## ErAgSe2 (P212121), C on Se's site
ML-r²SCAN with HSE06 band edges results
remark: further charges may be stable; 4f levels left out
trap level Et − Ev (−/0): 0.47 eV

## InPbTlBr6 (P-31c, #163), (10-12) face
ML-r²SCAN+rVV10 results
γ_surf: 0.19 J m⁻²

## amorphous (Ta2O5)0.67(Nb2O5)0.2(Y2O3)0.13
ML-r²SCAN results
remark: a learned potential made the glass
dielectric constant κ (static): 19.4

## V(110) on YAlO3(010) (orthorhombic perovskite structure)
ML-r²SCAN+rVV10 results
remark: this method failed a lab check
reversible work per unit area to separate the interface into two free surfaces: 3.10 J m⁻²

## Rh host with Mo solute at T = 650 K
ML-r²SCAN results
ΔG_seg at grain boundaries: -0.16 eV

## LuP5O14 (Pnma, #62)
ML-r²SCAN results
effective mass of electrons: 0.54 m₀

## Ca3Zr4CoSi3F12 (P21/c)
ML-r²SCAN results
effective mass of electrons: 3.9 m₀

## SnMg2GeP4 (I-4, #82), Fe on the Sn site
an ML model of the study of a defect (r²SCAN, against HSE06's band edges) results
remark: further charges may be stable
energy of formation of the defect with the Fermi energy at the gap centre, in the growth limit that favours it: 2.05 eV

## amorphous Ge20Sb15S65
ML-r²SCAN+D3 results
remark: a learned potential made the glass
per-atom formation energy: -0.26 eV per atom

## R-3m Tl2O(0001) on P-3m1 Pr2O3(01-11)
ML-r²SCAN+rVV10 results
remark: this method failed a lab check
work per unit area to separate the interface into two free surfaces: 0.40 J m⁻²

## Li3BO3 (P21/c), Al on B's site, in the growth that favours it most
ML-r²SCAN with HSE06 band edges results
remark: further charges may be stable
formation energy for EF in the middle of the band gap: 0.97 eV

## Na2Cr3Hf4Ge3O24 (C2)
ML-r²SCAN results
ΔHf: -2.48 eV per atom